Surrogate-model predictions for possibly hypothetical materials:

| Formula | Space group | Theory | Hole eff. mass [m₀] |
|---|---|---|---|
| CsKAs4PtS8 | No. 14 | ML-r2SCAN+rVV10 | 2.40 |
| MnPtO4 | No. 14 | ML-r2SCAN+U | 2.80 |